Machine-learning estimates, not calculations

Ru(0001) deposited on Mo₂C(110) (ζ-Fe2N type) / ML-estimated r²SCAN+rVV10 (remark: this method has passed no lab check, and failed one on pairs that react) / interfacial cleavage energy 4.6 J m⁻²
monoclinic HfS₃(001) with a tetragonal Y₂BiO₂(101) overlayer / ML-estimated r²SCAN+rVV10 (remark: this method failed a lab check: work of separation) / work of separation (WoS) 0.9 J m⁻²